Estimates for ideal, clean interfaces

We ran ML-estimated r2SCAN+rVV10 on Pm-3m TiIr3(100) on Fm-3m ZrB12(100) and found that its ideal work of separation is 5.37 J/m2.
When P63/mmc Ho(10-11) on Pm-3m ScPt(110) is calculated with ML-estimated r2SCAN+rVV10, the ideal work of separation is 2.61 J/m2.
We ran ML-estimated r2SCAN+rVV10 on a hexagonal Ta4AlC3 (0001)/perovskite NdRhO3 (100) junction (remark: this method failed a lab check: work of separation) and found that its ideal work of separation is 5.06 J/m2.
We ran ML-estimated r2SCAN+rVV10 on an orthorhombic SrRuO3 (010)/hexagonal ZrB2 (11-20) junction and found that its ideal work of separation is 3.48 J/m2.
We ran ML-estimated r2SCAN+rVV10 on an orthorhombic Ru5Si3 (010)/rhombohedral Ni3Se2 (10-11) junction and found that its ideal work of separation is 2.31 J/m2.
We ran ML-estimated r2SCAN+rVV10 on a hexagonal Co (0001)/hexagonal Hf (10-10) junction and found that its ideal work of separation is 4.21 J/m2.
When a cubic Co2MnSi (211)/hexagonal Tc (10-11) junction is calculated with ML-estimated r2SCAN+rVV10, the ideal work of separation is 4.89 J/m2.
We ran ML-estimated r2SCAN+rVV10 on P63/mmc Ti2AlC(0001) on P4/mmm FePd(001) and found that its ideal work of separation is 4.38 J/m2.
When Pm-3m KMgH3(110) on R-3m KSmS2(10-14) is calculated with ML-estimated r2SCAN+rVV10, the ideal work of separation is 0.53 J/m2.
We ran ML-estimated r2SCAN+rVV10 on a rhombohedral LiPb (11-20)/cubic Cs2PtCl6 (110) junction (remark: this method failed a lab check: work of separation) and found that its ideal work of separation is 0.59 J/m2.
We ran ML-estimated r2SCAN+rVV10 on P6/mmm YSi2(10-11) on Pm-3m FeRh(111) and found that its ideal work of separation is 2.97 J/m2.
When Sc (0001) on top of Li2O (111) is calculated with ML-estimated r2SCAN+rVV10 (remark: this method failed a lab check: a work of adhesion's change between two substrates), the ideal work of separation is 0.82 J/m2.
We ran ML-estimated r2SCAN+rVV10 on Fm-3m Au(110) on Fm-3m YP(100) and found that its ideal work of separation is 1.62 J/m2.
We ran ML-estimated r2SCAN+rVV10 on a L10 MnPt (101)/trigonal MgO2H2 (0001) junction (remark: this method failed a lab check: work of separation) and found that its ideal work of separation is 0.48 J/m2.
When a CrB-type NiB (111)/tetragonal AgLaOS (102) junction is calculated with ML-estimated r2SCAN+rVV10 (remark: this method failed a lab check: work of separation), the ideal work of separation is 1.44 J/m2.
When an orthorhombic RuB2 (001)/Heusler Co2MnSn (100) junction is calculated with ML-estimated r2SCAN+rVV10, the ideal work of separation is 4.71 J/m2.